Estimates, from a fitted model

compound | ML-estimated highest optical mode frequency [cm^-1]
Ni1 S6 Ta2 424
As2 Ca2 Cu1 Mn2 Se2 254
CeCr2C2 685
Ca3 H2 O5 Yb2 1235
H0.02Ti1.98O3 701
Br1 Cs1 Hg1 O1 606
Ca2 O21 Ta6 W2 925
Mg4O3 573
Be4 F6 O1 1086
Co6 H6 O15 Sm2 1853
Lu0.58La0.42As 198
Sc2Pt2O7 725
Rb0.9Tl0.1YS2 283
IrP2O7 (P-1) 1234
As1 Ni1 S3 435
BaLi2O7Sb2 779
SrLa2In2O7 666
Ge0.9Ga0.1 287
Ge1 S3 Zn1 424
Al$_{1.95}$Fe$_{0.05}$O$_{3}$ 824
Bi4 Gd1 O12 Sc3 689
Ba2 Hg1 S6 Te1 400
KSiNO 1107
Al2 Ce1 Ga7 N13 Sr4 804
Bi3 Gd1 O12 Sc4 715
Ba2 Ge1 O8 Pb1 Te1 814
Ba$_{0.307}$Er$_{0.1038}$Eu$_{0.5882}$Ti$_{1.01}$O$_{2.95}$ 692
ScVH0.2O3.8 1228
O3 P1 Sm1 941
Ba1 Br6 Sb2 194
Au1 Cl6 Li1 Rb2 363
triclinic Cr1 O7 P1 Te1 (P$\bar{1}$) 1113